Task: estimate the ML-r2SCAN with hybrid band edges result for the interface between a-PO$_{1.52}$N$_{0.65}$ and InGaP$_2$ (remark: a learned potential made the glass; this method failed a lab check).
Answer: conduction-band offset ΔE$_c$ (P$_1$O$_{1.52}$N$_{0.65}$ relative to InGaP$_2$) 3.89 eV

Task: estimate the ML model of a dielectric-dependent hybrid + SOC result for the PbSnO$_3$/KTa$_{0.75}$Nb$_{0.25}$O$_3$ heterojunction on a (001) Ba$_{0.5}$Sr$_{0.5}$TiO$_3$ substrate (remark: this method failed a lab check).
Answer: band offset CBM(KTa$_{0.75}$Nb$_{0.25}$O$_3$) − CBM(PbSnO$_3$) -0.28 eV

Task: estimate the ML-r2SCAN+rVV10 result for Sb(0001) on CaF2(110) (fluorite structure) (remark: this method failed a lab check).
Answer: work of separation 0.24 J/m^2

Task: estimate the ML-r2SCAN+rVV10 result for Hg$_3$SbCl$_3$ (space group Pm).
Answer: m$_h$ 0.274 m_e

Task: estimate the ML-DFT-HSE06 result for Na3CrCo3O8 (space group I-4).
Answer: estimated band-gap energy 2.69 eV

Q: What does ML-DFT-r2SCAN give for Al2BiSb (space group Pmc2_1, orthorhombic)?
A: The static k value is 13.6.

Q: What does ML-DFT-r2SCAN give for the (100) surface of NdMg2Pd9 (space group P4/mmm)?
A: The workfunction is 4.32 eV.

Q: What does ML-r2SCAN+rVV10 give for CdBaGeSe$_4$ (space group Ama2)?
A: The estimated band-gap energy is 1.98 eV.

Task: estimate the ML-DFT-HSE06 result for Ca2Mg4NiH4O9 (space group Cm).
Answer: estimated band-gap energy 4.67 eV

Task: estimate the ML-DFT-r2SCAN result for Pd$_8$Th$_2$B (space group Amm2).
Answer: bare plasma frequency ω$_{pl}$ 3.15 eV

Q: What does ML-r2SCAN+U give for Nb$_2$Sr$_3$O$_8$ (space group Cc)?
A: The m$_h$ is 8.5 m_e.

Q: What does ML-r2SCAN+rVV10 give for glassy Al$_{0.53}$Si$_{0.26}$Na$_{0.13}$Ti$_{0.08}$O$_{1.54}$ (remark: a learned potential made the glass)?
A: The density is 2.77 g/cm³.